As discussed, the ML-estimated phonon thermal conductivity of Be2SnS4 [Pnma] is 22 W/(m K).